ML estimates for known or invented materials (not simulated directly):

When Co2CdSe4 [Fd-3m] is calculated with ML-r²SCAN, the widest phonon gap is 5 cm-1.